Rough figures, taken from calculations and perturbed at random

monoclinic ZrO2 (space group P21/c), single Ge atom replacing Zr next to C occupying one O site
functional: approximate HSE06
remark: the host may rearrange around C_O(+4)
complex binding energy for total charge +4: 2.47 eV

β-Ga2O3, S replacing an O atom paired with a Ga atom at an interstitial site
functional: approximate HSE06
neutral binding energy: 0.1 eV

HfZrO4 (space group Pc), Ga_Hf-La_Zr pair, an ordered alloy
functional: approximate HSE06
remark: some electrons of Ga_Hf–La_Zr(-4) may be the host's own; the host may rearrange around Ga_Hf–La_Zr(-4); some electrons of Ga_Hf(-3) may be the host's own; the host may rearrange around Ga_Hf(-3)
binding energy of the pair in charge state -4: 0 eV

InGaZnO4 (space group P2/m), one H atom in an interstitial position directly beside the N_O substitutional defect, an ordered alloy
functional: approximate HSE06
binding energy when E_F lies at the conduction band's bottom: 1.53 eV

wurtzite GaN (space group P63mc), Al on Ga's site next to Ca on Ga's site
functional: approximate HSE06
complex binding energy for total charge -1: 0.22 eV